Estimates, from a fitted model

Columns: ML-estimated band gap [eV]; ML-estimated average atomic volume [Å³]; ML-estimated highest optical phonon frequency [cm^-1]; ML-estimated bulk modulus B [gigapascals]
Fe0.17Zr0.95Ge0.05Se2 | 0.59 24 265 56
MnLi2Se4Ge | 2.13 24 349 39.6
TeP | 1.15 26 334 25.8
Ag6CsClO5 | 1.99 17.8 650 47.0
C0.92Si0.08 (Fd-3m) | 4.62 6.3 1327 387
InIO | 2.59 25 573 32.6
CrCu3Te3 | 0.41 22 253 46.4
Al0.6In0.4As0.75Sb0.25 (F-43m) | 1.45 26 359 65
KAu0.94Ga0.06Cl4 | 2.21 28 381 13.4
Ag3VTa2Cs2S10 | 1.40 26 482 23.4
Rb2TiAu0.08Cu1.92S4 | 2.17 23 423 35.3
ScPNi2O6 | 3.94 10.4 990 161
B2Co2Se2O3 | 2.34 14.8 1357 46.4
SnLa2Se5 | 0.77 26 214 66
Fe4SiO8 | 2.47 11.1 951 173
Sc0.9Fe1.1O3 | 2.06 10.8 668 189
Rb2TlNb2Se10.95S0.05 | 1.40 29 331 19.0
In0.82Ga0.18N | 1.24 14.6 650 139
Ca2BiOsO6 | 1.02 13.3 732 124
Cr2MgSe4 | 1.41 22 313 74
AgB5CoO9 | 3.49 9.2 1375 156
Sb0.98BAs0.02 | 1.44 17.7 634 111
SrK2As2O7 | 4.93 16.1 907 45.3
NaAs15 | 1.10 24 289 30.5
Cs4La0.4Hg0.6Se4HO0.5 | 1.88 35 913 16.8
CuI2 | 1.48 32 184 17.6
CoSbO | 0.73 14.1 487 147
Bi3Fe2Se7I | 0.54 27 236 32.2
Mg2Si0.99Ge0.01 | 0.81 21 275 55
OsGaCa2O6 | 1.56 11.5 784 170
AlRbS2 | 4.57 27 507 24.6
Li0.95Cu0.05YS2 | 2.95 20 338 53